Machine-learning estimates, not calculations

[ML-predicted HSE06] monoclinic ZrO2, Fe at an interstitial site as a nearest neighbour of a single Si atom replacing Zr (remark: shallow levels aren't counted): +3/+2 level, VBM-referenced = 1.69 eV
[estimated HSE06] monoclinic HfO2 (P21/c), 1NN complex of an interstitial O atom with a single B atom replacing Hf (remark: shallow levels aren't counted): -1/-3 thermodynamic level (from VBM) = 2.66 eV
[ML-predicted HSE06] 4H-SiC (P63mc), first-neighbour pair formed by As substituting for C and a single Cl interstitial (remark: shallow levels aren't counted): +2/0 level relative to the VBM = 1.88 eV
[surrogate HSE06] Hf0.5Zr0.5O2 in hafnia's polar orthorhombic form, with Hf and Zr in alternate (001) planes, vacancy of O next to interstitial Mn (remark: shallow levels aren't counted): position of the +5/+4 level above the VBM = 1.91 eV
[ML-HSE06] quartz (SiO2) (P3221), K_i defect next to substitutional P on the Si site (remark: shallow levels aren't counted): ε(+2/0) − E_V = 4.36 eV